Surrogate-model predictions

ML-predicted HSE06 run on 4H-SiC [P63mc], Sc_Si-H_i complex (remark: shallow levels aren't counted) finished: 0/-2 transition level relative to the CBM (downward) = 0.52 eV